ML estimates (not calculations)

Q: What does ML-GW (G0W0 from r²SCAN) give for NpOAt (P4/nmm)?
A: The predicted band gap is 2.4 eV.

Task: estimate the ML-HSE06 result for As15 La1 Mo7 S14 (P3m1).
Answer: predicted band gap 1.3 eV

Q: What does ML-DD-r²SCANH with spin-orbit coupling give for Co1 Cu1 S4 Si1 (P21/c)?
A: The predicted band gap is 1.4 eV.

Q: What does ML-GW (G0W0 from r²SCAN) give for Ag1 O6 Te1 Ti1 (C2/c)?
A: The predicted band gap is 1.6 eV.

Q: What does ML-DD-r²SCANH with spin-orbit coupling give for Rb2La4ZrTe4S5 (C2/m)?
A: The predicted band gap is 2.2 eV.

Q: What does ML-HSE06 give for O7 Ti3 Zn1 (Cc)?
A: The predicted band gap is 4.1 eV.

Task: estimate the ML-evGW0 result for F2 Si1 Te1 (Amm2).
Answer: predicted band gap 4.0 eV

Q: What does ML-HSE06 give for Mg9 O15 Pb2 Sn1 (I-4m2)?
A: The predicted band gap is 2.9 eV.

Q: What does ML-HSE06 give for Fe15 Ir1 P64 (Pm)?
A: The predicted band gap is 0.5 eV.

Task: estimate the ML model of an optimally tuned hybrid result for Cd1 In2 O6 Ti1 (R3).
Answer: predicted band gap 4.1 eV

Q: What does ML-HSE06 give for Rh1 S8 Zr3 (R-3m)?
A: The predicted band gap is 0.0 eV.

Task: estimate the ML-HSE06 result for Ac2(CN2)Se2 (C2/m).
Answer: predicted band gap 3.7 eV

Task: estimate the ML-HSE06 result for Sb2 Se2 Sn5 (P-3m1).
Answer: predicted band gap 0.0 eV

Q: What does ML-HSE06 give for Ba2 Br2 Na2 Se1 Te1 (P4mm)?
A: The predicted band gap is 3.0 eV.

Task: estimate the ML-G0W0 with spin-orbit coupling result for ordered Al0.125Ga0.875Sb0.375P0.625 (P-4m2).
Answer: predicted band gap 1.1 eV

Q: What does ML-HSE06 give for O6 P1 Sb1 Si1 (Pc)?
A: The predicted band gap is 5.4 eV.

Q: What does ML-HSE06 give for Na2Zn3Ag4Sn3S12 (Cm)?
A: The predicted band gap is 1.6 eV.

Q: What does ML-HSE06 give for As1 Te6 Ti2 (P-31m)?
A: The predicted band gap is 0.0 eV.

Q: What does ML-HSE06 give for Ir2 Re3 Ta9 W1 (I4mm)?
A: The predicted band gap is 0.0 eV.

Task: estimate the ML-HSEsol result for Au1 In18 O36 Sb5 (Pm).
Answer: predicted band gap 1.9 eV

Q: What does ML-HSE06 give for Ga4GeSiAs4 (Imm2)?
A: The predicted band gap is 1.4 eV.

Q: What does ML-HSE06 give for B1 H1 S1 (C2/m)?
A: The predicted band gap is 3.9 eV.

Task: estimate the ML-HSE06 result for C14H11ClO2 (P-1).
Answer: predicted band gap 3.5 eV

Task: estimate the ML-HSE06 result for Li2 Na4 O21 Ti9 (P-1).
Answer: predicted band gap 4.8 eV

Task: estimate the ML-HSE06 result for Co2 Mg3 Mo1 O9 (F23).
Answer: predicted band gap 3.2 eV

Task: estimate the ML-HSE06 result for As2 Ga3 P1 (I-4m2).
Answer: predicted band gap 1.8 eV

Task: estimate the ML-HSE06 result for Se3 Tm1 Y1 (Pmmn) (remark: 4f levels left out).
Answer: predicted band gap 1.3 eV

Task: estimate the ML-HSE06 result for Ag2TeBr4 (I4/mmm).
Answer: predicted band gap 1.5 eV

Task: estimate the ML-HSE06 result for Li2ZnGe5 (I-42d).
Answer: predicted band gap 0.6 eV

Q: What does ML-HSE06 give for C10H18Ga2Mg (C2/c)?
A: The predicted band gap is 5.0 eV.

Q: What does ML-HSE06 give for Rb9 S20 Si2 Ta3 Te2 (P1)?
A: The predicted band gap is 2.9 eV.

Task: estimate the ML-HSE06 result for Ge7H5ClN2S (P-1).
Answer: predicted band gap 2.1 eV